Values estimated by a neural network (not calculations)

Calculations on AgMg₂ScSe₄ [I-42m] with ML-r2SCAN+rVV10 yield a vibrational free energy (1000 K) of -430 meV/atom. With ML-r2SCAN+U+rVV10, we obtain for Cs₃Ti₂Br₉ [Cmc2₁] a vibrational free energy (1000 K) of -543 meV/atom. With ML-r²SCAN, we obtain for Ti₄GaN₄ [I4/m] a vibrational free energy (1000 K) of -192 meV/atom. With ML-r²SCAN, we obtain for ZnZr(BO₃)₂ [R-3] a vibrational free energy (1000 K) of -141 meV/atom. With ML-r2SCAN+rVV10, we obtain for Zn₅TeN₄ [R3m] a vibrational free energy (1000 K) of -283 meV/atom. Calculations on ordered HgSiAs₁.₅Sb₀.₅ [C2] with ML-r²SCAN yield a vibrational free energy (1000 K) of -442 meV/atom. With ML-r2SCAN+U, we obtain for SrTaVO₆ [P4₂nm] a vibrational free energy (1000 K) of -230 meV/atom. Calculations on Nb₆Al₂In₃Fe₉ [R3m] with ML-r²SCAN yield a vibrational free energy (1000 K) of -347 meV/atom. With ML-r2SCAN+rVV10, we obtain for MgAs₂F₁₂ [P-1] a vibrational free energy (1000 K) of -228 meV/atom. With ML-r2SCAN+rVV10, we obtain for CsHfGeSO₄ [P-1] a vibrational free energy (1000 K) of -288 meV/atom. Calculations on Li2HgGeTe4 [I-42m] with ML-r2SCAN+rVV10 yield a vibrational free energy (1000 K) of -476 meV/atom. Calculations on Cu₂CdSiSe₂S₂ [P2/c] with ML-r²SCAN yield a vibrational free energy (1000 K) of -393 meV/atom. Calculations on MgPtSeO₆ [P-31c] with ML-r²SCAN yield a vibrational free energy (1000 K) of -154 meV/atom. With ML-r²SCAN, we obtain for Cu2ZnSnSe3S [Cm] a vibrational free energy (1000 K) of -428 meV/atom. Calculations on VSeCl [C2/c] with ML-r²SCAN yield a vibrational free energy (1000 K) of -366 meV/atom. Calculations on Ag₃NbTe₄ [P-43m] with ML-r2SCAN+rVV10 yield a vibrational free energy (1000 K) of -509 meV/atom.